Machine-learning estimates, not calculations

CaTiO₃(100) (orthorhombic perovskite type)/Cu(001) interface
functional: estimated r2SCAN+rVV10
remark: this method failed a lab check: a work of adhesion's change between two substrates
work of separation: 1.05 J m-2

Pm-3m Sc3InN(110) on P63/mmc RhTe(10-10)
functional: estimated r2SCAN+rVV10
work of separation: 2.19 J m-2

Ni₃Si(100)/TbZn(110) stack
functional: estimated r2SCAN+rVV10
work of separation: 3.82 J m-2

Pt₃Ge(101)/Pm(0001) stack
functional: estimated r2SCAN+rVV10
work of separation: 3.93 J m-2

MgO(100)/CuRhO₂(101̄1) stack
functional: estimated r2SCAN+rVV10
work of separation: 1.06 J m-2

Fm-3m ThGe(100) on Cmcm LaRh(001)
functional: estimated r2SCAN+rVV10
work of separation: 2.06 J m-2

Ti(0001)/SrS₂(001) stack
functional: estimated r2SCAN+rVV10
remark: this method failed a lab check: work of separation
work of separation: 3.46 J m-2

I4/mmm NbPd3(001) on P4/nmm PbClF(001)
functional: estimated r2SCAN+rVV10
remark: this method failed a lab check: work of separation
work of separation: 1.4 J m-2

NiAl(110)/NaInSe₂(101̄1) stack
functional: estimated r2SCAN+rVV10
remark: this method failed a lab check: work of separation
work of separation: 0.57 J m-2

BaHI(001)/KO(010) stack
functional: estimated r2SCAN+rVV10
work of separation: 0.25 J m-2

P(010)/Mg₂Si(110) stack
functional: estimated r2SCAN+rVV10
work of separation: 0.79 J m-2

Ru(0001)/Ag₂F(101̄0) stack
functional: estimated r2SCAN+rVV10
work of separation: 1.93 J m-2

Pd₇Se₄(010)/WC(101̄0) stack
functional: estimated r2SCAN+rVV10
work of separation: 2.53 J m-2

P4/mbm YB4(001) on Pa-3 MgTe2(100)
functional: estimated r2SCAN+rVV10
remark: this method failed a lab check: work of separation
work of separation: 2.21 J m-2

YZn(110)/ZrB₁₂(100) stack
functional: estimated r2SCAN+rVV10
work of separation: 3.68 J m-2

Cmcm CrB(111) on P4/mbm Hf3Si2(100)
functional: estimated r2SCAN+rVV10
work of separation: 3.64 J m-2

YPt₂(111)/CaIn₂P₂(0001) stack
functional: estimated r2SCAN+rVV10
remark: this method failed a lab check: work of separation
work of separation: 2.47 J m-2

RuB₂(110) (ruthenium diboride type)/Zr(0001) interface
functional: estimated r2SCAN+rVV10
remark: this method has passed no lab check, and failed one on pairs that react
work of separation: 5.11 J m-2

NaO(101̄0)/CuScS₂(112̄0) stack
functional: estimated r2SCAN+rVV10
work of separation: 1.21 J m-2

Fm-3m K2Se(110) on P63mc CdSe(11-20)
functional: estimated r2SCAN+rVV10
work of separation: 0.46 J m-2

TiSi(001)/RuB₂(100) stack
functional: estimated r2SCAN+rVV10
work of separation: 3.11 J m-2

Sn(100) on MoB2(01−12) (rhombohedral MoB2 structure)
functional: estimated r2SCAN+rVV10
remark: this method has passed no lab check, and failed one on pairs that react
work of separation: 2.23 J m-2

Tc(101̄0)/MnBi(101̄0) stack
functional: estimated r2SCAN+rVV10
work of separation: 2.64 J m-2

Pa-3 RuTe2(100) on Fm-3m KCl(110)
functional: estimated r2SCAN+rVV10
work of separation: 0.23 J m-2

Ta-terminated TaB₂(0001) (aluminium diboride type)/Na(110) interface
functional: estimated r2SCAN+rVV10
remark: this method has passed no lab check, and failed one on pairs that react
work of separation: 1.39 J m-2

NiGe(001)/ZrB₂(0001) stack
functional: estimated r2SCAN+rVV10
work of separation: 3.85 J m-2

P-62m TaN(10-11) on Pm-3m TmMg(110)
functional: estimated r2SCAN+rVV10
work of separation: 3.25 J m-2

Ru(101̄1)/BeF₂(101̄0) stack
functional: estimated r2SCAN+rVV10
remark: this method failed a lab check: work of separation
work of separation: 0.63 J m-2

MgF₂(101) (rutile type)/Ca(111) interface
functional: estimated r2SCAN+rVV10
remark: this method failed a lab check: a work of adhesion's change between two substrates
work of separation: 0.66 J m-2

TaSi₂(0001)/Ti₅Se₄(110) stack
functional: estimated r2SCAN+rVV10
work of separation: 1.81 J m-2

Au(111) on MoO3(100) (molybdite structure)
functional: estimated r2SCAN+rVV10
remark: this method failed a lab check: a work of adhesion's change between two substrates
work of separation: 0.45 J m-2

TiB₂(101̄2)/KSmS₂(101̄4) stack
functional: estimated r2SCAN+rVV10
remark: this method failed a lab check: work of separation
work of separation: 1.57 J m-2